Estimates, from a fitted model

For each compound: ML-estimated band gap [electronvolts]; ML-estimated atomic volume [Å³ per atom]; ML-estimated static dielectric constant
Cs2RbYI6 | 3.9, 49.3, 6.7
Ca2YInTe5 | 1.4, 32.1, 16.0
Tl2SnBi0.1As1.9Se6 | 1.1, 27.9, 38.4
Hg2W2CCl12 | 1.9, 26.4, 6.8
PBe2BiO6 | 4.0, 11.33, 13.3
Nd0.7Tb0.3P5 | 0.71, 20.7, 15.3
HgGa4S8 | 2.9, 22.0, 10.9
Rb2ZrPd3O6 | 1.5, 16.17, 11.1